# Learned estimates of DFT results for real and hypothetical materials (not simulated directly)

Q: What does ML-r²SCAN+rVV10 with HSE06 band edges give for orthorhombic GeSe(100) on a tetragonal Si3Ge(110) [diamond structure (100)] substrate?
A: The hole barrier from GeSe into Si3Ge is -0.28 eV.

Q: What does ML-r²SCAN and r²SCAN+rVV10 give for NNa4AsO2 (P21/c)?
A: The low-frequency dielectric constant is 7.7.

Q: What does ML-r2SCAN give for amorphous SiO2/HfO2 with an oxide layer of 50% Mo and 50% Ta (remark: a learned potential made the glass; this method failed a lab check; the HfO2 is largely crystalline)?
A: The V_t shift is -0.286 V.

Q: What does ML-r²SCAN+rVV10 give for amorphous Zr6Te41Se53 (remark: a learned potential made the glass)?
A: The formation energy is -0.05 eV atom⁻¹.

Q: What does ML-HSE06 give for BiSbS2Se2 (Cm)?
A: The predicted E_g is 1.39 eV.

Task: estimate the ML-r2SCAN result for Ca2Al6Zn2FeRh (R-3m, No. 166).
Answer: K_0 83 GPa

Task: estimate the ML-r2SCAN result for YAg(SO4)2 (R-3, No. 148).
Answer: formation energy -1.92 eV atom⁻¹

Task: estimate the ML-r2SCAN result for NF3·3HF (P1, No. 1) (remark: without LO-TO splitting).
Answer: maximum zone-center phonon frequency (no LO-TO splitting) 3693 cm^-1

Q: What does ML-r2SCAN give for a dilute Pt solute in In (I4/mmm, No. 139)?
A: The enthalpy of solution from the pure element is -0.41 eV.

Task: estimate the ML-DD-RSH-CAM result for Li on Ca's site in Ca2Al2O5 (Ima2) (remark: further charges may be stable).
Answer: (0/-1) CTL above the VBM 1.80 eV

Q: What does ML-HSE06 give for Pb2RhZrO6 (Fm-3m, No. 225)?
A: The predicted E_g is 0.00 eV.

Q: What does ML-DD-RSH-CAM give for the point defect V(N) in InScN2 (Pmc21, No. 26) (remark: further charges may be stable)?
A: The (+1/0) CTL above the VBM is 2.62 eV.

Q: What does ML-r²SCAN with HSE06 band edges give for the 4H-SiC(000-1)–PdTe2 interface (remark: this method failed a lab check)?
A: The electron Schottky barrier is 1.53 eV.

Q: What does ML-r2SCAN give for HfMo2 on In2AsP(110)?
A: The energy per unit interface area is 0.22 J m⁻².

Task: estimate the ML-r²SCAN+rVV10 with HSE06 band edges result for the point defect V(O) in Sb2O2S (R-3m, No. 166) (in the growth that favours it most) (remark: further charges may be stable).
Answer: defect formation energy at mid-gap 0.72 eV

Task: estimate the ML-r²SCAN+rVV10 result for CsSbTe2 (P-1).
Answer: CBM effective mass 0.61 m0